Surrogate-model predictions

{"compound": "ZnAs(010)/YScO3(001) interface", "method": "ML-predicted r²SCAN+rVV10", "ideal work of separation [J m-2]": 1.07}
{"compound": "LuMg(100)/CaTiO3(010) interface", "method": "ML-predicted r²SCAN+rVV10", "remark": "this method failed a lab check: work of separation", "ideal work of separation [J m-2]": 3.84}
{"compound": "ScF3(110)/KYS2(10-14) interface", "method": "ML-predicted r²SCAN+rVV10", "ideal work of separation [J m-2]": 0.58}
{"compound": "Pm-3m Ti3AlN(110) on Fm-3m Ir(111)", "method": "ML-predicted r²SCAN+rVV10", "ideal work of separation [J m-2]": 5.81}
{"compound": "Sr(0001)/K2Se(111) interface", "method": "ML-predicted r²SCAN+rVV10", "remark": "this method failed a lab check: work of separation", "ideal work of separation [J m-2]": 0.24}
{"compound": "ZrSi2(001)–W(110) interface", "method": "ML-predicted r²SCAN+rVV10", "remark": "this method has passed no lab check, and failed one on pairs that react", "ideal work of separation [J m-2]": 4.13}
{"compound": "Zr2Si(101)/DyH2(110) interface", "method": "ML-predicted r²SCAN+rVV10", "ideal work of separation [J m-2]": 1.88}
{"compound": "V3B2(201)/BaSnO3(110) interface", "method": "ML-predicted r²SCAN+rVV10", "remark": "this method failed a lab check: work of separation", "ideal work of separation [J m-2]": 3.51}
{"compound": "ThIr5(0001)/V2AlC(0001) interface", "method": "ML-predicted r²SCAN+rVV10", "ideal work of separation [J m-2]": 6.55}
{"compound": "P4/nmm ZrSiS(001) on Fm-3m SrS(100)", "method": "ML-predicted r²SCAN+rVV10", "remark": "this method failed a lab check: work of separation", "ideal work of separation [J m-2]": 0.37}
{"compound": "CuTe(001)/ThTe(110) interface", "method": "ML-predicted r²SCAN+rVV10", "ideal work of separation [J m-2]": 1.11}
{"compound": "Fd-3m SrPd2(111) on R-3m B13C2(0001)", "method": "ML-predicted r²SCAN+rVV10", "ideal work of separation [J m-2]": 2.9}
{"compound": "Zr2InN(0001)/Al(100) interface", "method": "ML-predicted r²SCAN+rVV10", "ideal work of separation [J m-2]": 3.8}
{"compound": "GaAs(111)B/K2PdCl4(100) interface", "method": "ML-predicted r²SCAN+rVV10", "ideal work of separation [J m-2]": 0.23}
{"compound": "NaH(100)/ZrS3(001) interface", "method": "ML-predicted r²SCAN+rVV10", "ideal work of separation [J m-2]": 0.32}
{"compound": "SrRuO3(010)/NdS2(100) interface", "method": "ML-predicted r²SCAN+rVV10", "remark": "this method failed a lab check: work of separation", "ideal work of separation [J m-2]": 2.51}